{"compound": "TaTe4(100) on CuAl2(101)", "method": "ML-r2SCAN+rVV10", "contact potential difference (CPD) [eV]": 0.15}
{"compound": "LuIr2(110) on MoP(10-11)", "method": "ML-r2SCAN+rVV10", "contact potential difference (CPD) [eV]": 0.27}
{"compound": "ZrS(001) on Cu3Sn(001)", "method": "ML-r2SCAN+rVV10", "contact potential difference (CPD) [eV]": -1.25}
{"compound": "Pd13Te3(111) on SrPd5(10-10)", "method": "ML-r2SCAN+rVV10", "contact potential difference (CPD) [eV]": -0.55}
{"compound": "Ir4Si5(100) on NiB(111)", "method": "ML-r2SCAN+rVV10", "contact potential difference (CPD) [eV]": -0.67}
{"compound": "TiN(100) on monoclinic MoO2(010)", "method": "ML-r2SCAN+rVV10", "contact potential difference (CPD) [eV]": -3.08}
{"compound": "W2C(101) on MnIr(112)", "method": "ML-r2SCAN+rVV10", "contact potential difference (CPD) [eV]": 0.03}
{"compound": "Pm-3m NiAl(110) on P6/mmm SrPd5(10-10)", "method": "ML-r2SCAN+rVV10", "contact potential difference (CPD) [eV]": -0.53}
{"compound": "Na(100) on CoSn2(100)", "method": "ML-r2SCAN+rVV10", "contact potential difference (CPD) [eV]": -1.76}
{"compound": "Ni2Si(100) on Mg(10-11)", "method": "ML-r2SCAN+rVV10", "contact potential difference (CPD) [eV]": 0.79}
{"compound": "hexagonal C(0001) on TaC(100)", "method": "ML-r2SCAN+rVV10", "contact potential difference (CPD) [eV]": 0.66}
{"compound": "Mo(110) on PtSn2(110)", "method": "ML-r2SCAN+rVV10", "contact potential difference (CPD) [eV]": 0.25}
{"compound": "NdPt2(111) on SmRh(100)", "method": "ML-r2SCAN+rVV10", "contact potential difference (CPD) [eV]": -0.21}
{"compound": "Ta2Se3(10-1) on tetragonal MoO2(100)", "method": "ML-r2SCAN+rVV10", "contact potential difference (CPD) [eV]": -1.73}
{"compound": "Im-3m Li(110) on Pm-3m ErMg(110)", "method": "ML-r2SCAN+rVV10", "contact potential difference (CPD) [eV]": -0.57}
{"compound": "Al4N(100) (Pm-3m) on Ru(0001), fit 2", "method": "ML-r2SCAN+rVV10", "contact potential difference (CPD) [eV]": -0.95}